Estimated by a model fitted to DFT

Q: What does surrogate r2SCAN+rVV10 give for the Au(100)/Ba$_5$Sb$_4$(100) interface (remark: this method failed a lab check: work of separation)?
A: The work per unit area to separate the interface into two free surfaces is 1.88 J/m^2.

Task: estimate the surrogate r2SCAN+rVV10 result for the TiTe$_2$(0001)/YF$_3$(101) interface (remark: this method failed a lab check: work of separation).
Answer: work per unit area to separate the interface into two free surfaces 0.23 J/m^2

Task: estimate the surrogate r2SCAN+rVV10 result for the RuAl(100)/CdO(100) interface (remark: this method failed a lab check: work of separation).
Answer: work per unit area to separate the interface into two free surfaces 2.12 J/m^2

Q: What does surrogate r2SCAN+rVV10 give for Au(001) in contact with S-terminated 211 MAX-structured Ti$_2$SC(0001) (remark: this method has passed no lab check, and failed one on pairs that react)?
A: The reversible work per unit area to separate the interface into two free surfaces is 1.33 J/m^2.

Task: estimate the surrogate r2SCAN+rVV10 result for TiN(001) on KCl(001) (rock salt structure) (remark: this method failed a lab check: a work of adhesion's change between two substrates).
Answer: reversible work per unit area to separate the interface into two free surfaces 0.34 J/m^2

Task: estimate the surrogate r2SCAN+rVV10 result for the CdZnTe$_2$(100) [zincblende (110)]/PtGeSe(010) interface.
Answer: work per unit area to separate the interface into two free surfaces 0.57 J/m^2

Q: What does surrogate r2SCAN+rVV10 give for the B$_{13}$C$_2$(0001)/HfSe$_2$(0001) interface (remark: this method failed a lab check: work of separation)?
A: The work per unit area to separate the interface into two free surfaces is 0.74 J/m^2.

Task: estimate the surrogate r2SCAN+rVV10 result for the ScGe(001)/Mn$_2$Au(110) interface.
Answer: work per unit area to separate the interface into two free surfaces 2.13 J/m^2